Estimates, from a fitted model

ML-estimated Debye temperature [kelvin]
Na1.8Au0.2Se: 230
LuGeNi: 300
Dy0.2Tm0.8: 190
MnBi0.3Sn0.7: 250
TaPO4 (Pnma): 400
Li2Rh5CuB2: 360
MgAg2As: 200
orthorhombic GeB3 (Imma, orthorhombic): 800
Be2HgTe3: 220
Sr3Ge2S7: 270
LuAsPd (F-43m): 240
Mg0.014Cu0.986: 340
ZrP1.76S0.24: 480
CePtCo4Ge2: 310
CaPtSe: 230
LuV6Ge6: 500
Li0.3Tl0.7SbF6: 180
SmCoSbO: 290
Hf2.18Pd2Sn0.82: 240
tetragonal Ta5Sn2B (I4/mcm, tetragonal): 300
orthorhombic TaPdGe (Pnma, orthorhombic): 280
PrPtSi: 240
Ni0.9696Co0.0404S: 380
Co8Ni (I4/mmm): 450